| compound | space group | functional | result |
|---|---|---|---|
| Pt(111)–1L-h-BN interface | - | ML-r2SCAN+rVV10 | rigid work of separation 0.49 J m⁻² |
| Tb$_8$Nd$_{10}$Hf$_3$Mg$_3$O$_{38}$ | P$\bar{1}$, No. 2 | ML-r²SCAN | effective mass (holes) 4.6 m0 |